Learned estimates of DFT results for known or invented materials (not first-principles results)

ML-r²SCAN+rVV10 run on Pt4Ge3Sb2Te3 (R3, no. 146) finished: estimated band gap = 0.15 eV